Output of a DFT surrogate for known or invented materials (not calculations)

amorphous Si28S72
functional: ML-r²SCAN
remark: a learned potential made the glass
static dielectric constant: 4.57

amorphous SiCaOxNy (Si:Ca = 97:3, O:N = 33:67)
functional: ML-r²SCAN+rVV10
remark: a learned potential made the glass
formation energy: -1.62 eV/atom

K7O2ICl2 (I4/mmm)
functional: ML-r²SCAN+rVV10
average electron effective mass: 0.45 m_0

amorphous Hf0.79Pb0.21O1.79
functional: ML-r²SCAN with HSE06's shift
remark: a learned potential made the glass; this method failed a lab check
estimated Tauc band gap: 4.02 eV

Hf (10-10)/single-layer Sb2Te3 junction
functional: ML-r²SCAN+rVV10
work of adhesion W_adh for rigid separation: 4.42 J/m²

Tl14CuNi (P1, no. 1)
functional: ML-r²SCAN
formation energy: 0.06 eV/atom

monolayer MoSe2 on Tl(0001)
functional: ML-r²SCAN+rVV10 with HSE06 band edges
remark: this method failed a lab check
n-type SBH: 0.36 eV

GeSi (F-43m), Ir on Ge's site
functional: ML-HSE
remark: further charges may be stable
(0/1−) defect level above the top of the valence band: 0.75 eV

YWSbO6 (Pna21, no. 33)
functional: ML-r²SCAN
estimated VBM–CBM gap: 2.95 eV

Cs2OsCl6 (Fm-3m, no. 225), (1 1 1) slab
functional: ML-r²SCAN+rVV10
VBM depth below vacuum: 5.13 eV

C6H7BrN2O3Pb (P21/c), (10-1) surface, from the bulk band edges
functional: ML-HSE
VBM depth below vacuum: 6.43 eV

Ba2ZnO3 (P-3m1, no. 164), substitutional Li impurity at the Zn site, growth conditions most conducive to defect formation
functional: ML-r²SCAN with HSE06 band edges
remark: further charges may be stable
formation energy with the Fermi level at midgap: -0.07 eV

Sr4Pu3PaN8 (C2, no. 5)
functional: ML-r²SCAN
formation energy: -1.41 eV/atom

amorphous Ba0.2Te0.66S0.14
functional: an ML model of a learned potential
mass per unit volume: 5.33 g/cm^3

amorphous Ge0.25As0.35Te0.04Se0.36
functional: an ML model of a learned potential
mass per unit volume: 4.49 g/cm^3

amorphous Si0.7Y0.17B0.13O1.85
functional: ML-r²SCAN
remark: a learned potential made the glass
static dielectric constant: 5.69